ML-r2SCAN+rVV10 with HSE06 band edges gives SmSF(001) covered by InSe(0001) (P6$_3$/mmc) (remark: 4f levels left out) a barrier height for holes going from InSe to SmSF of 1.26 eV.
ML-r2SCAN+rVV10 predicts that non-crystalline Al$_2$O$_3$–B$_2$O$_3$–TiO$_2$ (33.6 mol% Al$_2$O$_3$, 34.5 mol% B$_2$O$_3$, 31.9 mol% TiO$_2$) (remark: a learned potential made the glass) has a formation energy of -2.94 eV atom⁻¹.
ML-r2SCAN predicts that YIrSn (space group Pnma) has an ω$_p$ of 3.30 eV.
ML-r2SCAN predicts that K$_2$LiLaF$_6$ (space group Fm-3m) has a predicted bandgap of 7.40 eV.
ML-HSE06 gives Ba$_2$O(OH)$_2$ (space group P-3m1) a predicted bandgap of 4.59 eV.
ML-r2SCAN gives a (101) slab of Ba$_5$Sm$_3$Sc$_2$Ag$_5$S$_{15}$ (space group Pnma) (from the bulk band edges) (remark: 4f levels left out) an ionization potential (IP) of 4.99 eV.
ML-r2SCAN+rVV10 gives an In(001)/Ba$_2$ZnO$_3$(001) junction (remark: this method failed a lab check) a work of separation of 0.75 J/m^2.
ML-r2SCAN with HSE06 band edges gives the PtGe/GaAs(110) contact (remark: this method failed a lab check) an n-type Schottky barrier height of 0.76 eV.
ML-r2SCAN+rVV10 predicts that a neutral W monovacancy in CrW$_3$S$_8$ (space group P-6m2) (at the W-rich extreme) has a defect formation enthalpy ΔH$_f$ of 6.66 eV.
ML-r2SCAN+rVV10 with HSE06 band edges gives P63/mmc C(0001) on F-43m LaNiBi(110) (remark: this method failed a lab check) an n-type Schottky barrier height of 0.40 eV.
ML-r2SCAN predicts that non-crystalline ZnO–SnO$_2$–Al$_2$O$_3$–Ga$_2$O$_3$ (47.7 mol% ZnO, 38.6 mol% SnO$_2$, 10.2 mol% Al$_2$O$_3$, 3.4 mol% Ga$_2$O$_3$) (remark: a learned potential made the glass) has a static dielectric constant of 13.2.
ML-r2SCAN+rVV10 predicts that a (110) slab of Ba$_2$Sr$_2$TeP$_2$ (space group I-42d) (from the bulk band edges) has an ionization potential (IP) of 3.61 eV.
ML-r2SCAN predicts that a dilute Sc dopant in molybdenum (Mo) has an enthalpy of solution from the pure element of -0.13 eV.
an ML model of the study of a defect (r2SCAN, against HSE06's band edges) gives a H interstitial defect in lanthanum dititanate (La$_2$Ti$_2$O$_7$) (space group Fd-3m) (remark: further charges may be stable) an E$_f$(defect) at E$_F$ = (E$_V$ + E$_C$)/2 for the most favorable chemical potentials of 0.39 eV.
ML-r2SCAN gives a dilute Mg solute in Sc (space group P63/mmc) an enthalpy of solution from the pure element of 0.01 eV.
ML-r2SCAN with hybrid band edges gives amorphous AlN$_{0.14}$O$_{1.29}$ on top of Ge (remark: a learned potential made the glass; this method failed a lab check) a barrier height for electrons going from Ge to Al$_1$O$_{1.29}$N$_{0.14}$ of 2.56 eV.